Approximate values from a learned model:

[ML-r²SCAN+rVV10] K2PdSnSe4 (space group I4/mcm): lattice contribution to the thermal conductivity at 300 K (directional average, single isotope per element, r2SCAN + BTE) = 1.57 W m-1 K-1
[ML-DFT (r2SCAN)] RbNbMoO6 (space group P3, No. 143), temperature: 300: lattice contribution to the thermal conductivity at 300 K (directional average, single isotope per element, r2SCAN + BTE) = 1.71 W m-1 K-1